BaPt2Bi2 (space group P21/m) by ML-r²SCAN+rVV10 → modulus of rigidity (G) 21 GPa
AgLuSrS$_3$ (space group C2/m) by ML-r²SCAN+rVV10 → modulus of rigidity (G) 33 GPa